Estimated by a model fitted to DFT

[ML-HSE06] hafnon (HfSiO4), Cl_O-V_Si complex: complex binding energy with E_F at the valence band's top = 3.81 eV